Neural-network predictions for known or invented materials (not first-principles results)

Formula  Theory  Remark  Vth change [V]
a-SiO2/(Ag,B)Ox/a-HfO2 (Ag:B = 75:25 in the interlayer)  ML-DFT (r2SCAN)  a learned potential made the glass; this method failed a lab check; the HfO2 is largely crystalline  -0.871
GeO_x-inserted amorphous SiO2/HfO2 at a cation dose of 3.6×10¹⁴ cm⁻²  ML-DFT (r2SCAN)  a learned potential made the glass; this method failed a lab check; the HfO2 is largely crystalline  -0.060
a-SiO2/(Ti,Te)Ox/a-HfO2 (Ti:Te = 75:25 in the interlayer)  ML-DFT (r2SCAN)  a learned potential made the glass; this method failed a lab check; the HfO2 is largely crystalline  -0.370
a-SiO2/(Mo,P)Ox/a-HfO2 (Mo:P = 75:25 in the interlayer)  ML-DFT (r2SCAN)  a learned potential made the glass; this method failed a lab check; the HfO2 is largely crystalline  -0.292
amorphous SiO2/HfO2 with an oxide layer of 75% Sn and 25% Pb  ML-DFT (r2SCAN)  a learned potential made the glass; this method failed a lab check; the HfO2 is largely crystalline  -0.276
a-SiO2/(V,Ra)Ox/a-HfO2 (V:Ra = 75:25 in the interlayer)  ML-DFT (r2SCAN)  a learned potential made the glass; this method failed a lab check; the HfO2 is largely crystalline  -0.601
a-SiO2/(Sm,U)Ox/a-HfO2 (Sm:U = 75:25 in the interlayer)  ML-DFT (r2SCAN)  a learned potential made the glass; this method failed a lab check; the HfO2 is largely crystalline  -0.332
a-SiO2/(Ga,U)Ox/a-HfO2 (Ga:U = 75:25 in the interlayer)  ML-DFT (r2SCAN)  a learned potential made the glass; this method failed a lab check; the HfO2 is largely crystalline  0.070
a-SiO2/(Nd,Mo)Ox/a-HfO2 (Nd:Mo = 75:25 in the interlayer)  ML-DFT (r2SCAN)  a learned potential made the glass; this method failed a lab check; the HfO2 is largely crystalline  -0.445
amorphous SiO2/HfO2 with an oxide layer of 50% Gd and 50% Mg  ML-DFT (r2SCAN)  a learned potential made the glass; this method failed a lab check; the HfO2 is largely crystalline  -0.408
amorphous SiO2/HfO2 with an oxide layer of 50% Bi and 50% Tm  ML-DFT (r2SCAN)  a learned potential made the glass; this method failed a lab check; the HfO2 is largely crystalline  -0.520
a-SiO2/(Mo,W)Ox/a-HfO2 (Mo:W = 50:50 in the interlayer)  ML-DFT (r2SCAN)  a learned potential made the glass; this method failed a lab check; the HfO2 is largely crystalline  -0.217
a-SiO2/(Nd,Ta)Ox/a-HfO2 (Nd:Ta = 75:25 in the interlayer)  ML-DFT (r2SCAN)  a learned potential made the glass; this method failed a lab check; the HfO2 is largely crystalline  -0.426
amorphous SiO2/HfO2 with an oxide layer of 75% Li and 25% Al  ML-DFT (r2SCAN)  a learned potential made the glass; this method failed a lab check; the HfO2 is largely crystalline  -0.674
a-SiO2/(Y,V)Ox/a-HfO2 (Y:V = 50:50 in the interlayer)  ML-DFT (r2SCAN)  a learned potential made the glass; this method failed a lab check; the HfO2 is largely crystalline  -0.239
a-SiO2/(La,Sc)Ox/a-HfO2 (La:Sc = 75:25 in the interlayer)  ML-DFT (r2SCAN)  a learned potential made the glass; this method failed a lab check; the HfO2 is largely crystalline  -0.540
a-SiO2/(Lu,La)Ox/a-HfO2 (Lu:La = 75:25 in the interlayer)  ML-DFT (r2SCAN)  a learned potential made the glass; this method failed a lab check; the HfO2 is largely crystalline  -0.348
a-SiO2/(W,B)Ox/a-HfO2 (W:B = 75:25 in the interlayer)  ML-DFT (r2SCAN)  a learned potential made the glass; this method failed a lab check; the HfO2 is largely crystalline  -0.209
a-SiO2/(Te,Ba)Ox/a-HfO2 (Te:Ba = 75:25 in the interlayer)  ML-DFT (r2SCAN)  a learned potential made the glass; this method failed a lab check; the HfO2 is largely crystalline  -0.987
a-SiO2/(Ac,Ta)Ox/a-HfO2 (Ac:Ta = 75:25 in the interlayer)  ML-DFT (r2SCAN)  a learned potential made the glass; this method failed a lab check; the HfO2 is largely crystalline  -0.496
a-SiO2/(Zr,W)Ox/a-HfO2 (Zr:W = 75:25 in the interlayer)  ML-DFT (r2SCAN)  a learned potential made the glass; this method failed a lab check; the HfO2 is largely crystalline  -0.124
a-SiO2/(Na,V)Ox/a-HfO2 (Na:V = 50:50 in the interlayer)  ML-DFT (r2SCAN)  a learned potential made the glass; this method failed a lab check; the HfO2 is largely crystalline  -1.096
amorphous SiO2/HfO2 with an oxide layer of 75% Y and 25% Zr  ML-DFT (r2SCAN)  a learned potential made the glass; this method failed a lab check; the HfO2 is largely crystalline  -0.307
a-SiO2/(B,Ga)Ox/a-HfO2 (B:Ga = 75:25 in the interlayer)  ML-DFT (r2SCAN)  a learned potential made the glass; this method failed a lab check; the HfO2 is largely crystalline  -0.067